Learned estimates of DFT results for possibly hypothetical materials (not calculations):

When the IrAlSi(120) surface in Pmn21 is calculated with ML-r2SCAN meta-GGA, the vacuum work function is 4.63 eV.